{"compound": "Sr2CaTe3", "space_group": "P-421c, tetragonal", "system": "neutral missing Ca atom, Ca-rich", "method": "ML-r2SCAN+rVV10", "formation energy [eV]": 5.9}
{"compound": "ordered Hg0.5Zn0.5Se", "space_group": "Pna21, orthorhombic", "system": "neutral missing Se atom, Se-rich", "method": "ML-r2SCAN meta-GGA", "formation energy [eV]": 1.8}
{"compound": "CaY2O4", "space_group": "Fd-3m, cubic", "system": "neutral missing Ca atom, Ca-rich", "method": "ML-r2SCAN meta-GGA", "formation energy [eV]": 10.6}
{"compound": "Li2ScInTe2Se2", "space_group": "Fmm2, orthorhombic", "system": "neutral missing Li atom, Li-rich", "method": "ML-r2SCAN+rVV10", "formation energy [eV]": 2.5}
{"compound": "CuZrF6·4H2O", "space_group": "P21/c, monoclinic", "system": "neutral missing O atom, O-rich", "method": "ML-r2SCAN+rVV10", "formation energy [eV]": 3.5}
{"compound": "La3Ir8Ti3", "space_group": "C2/m, monoclinic", "system": "neutral missing La atom, La-rich", "method": "ML-r2SCAN meta-GGA", "formation energy [eV]": 3.8}
{"compound": "CaCePa2O8", "space_group": "I-4m2, tetragonal", "system": "neutral missing Pa atom, Pa-rich", "method": "ML-r2SCAN meta-GGA", "formation energy [eV]": 15.7}
{"compound": "V2CrSi3N", "space_group": "P-3m1, trigonal", "system": "neutral missing vanadium atom, V-rich", "method": "ML-r2SCAN meta-GGA", "formation energy [eV]": 2.5}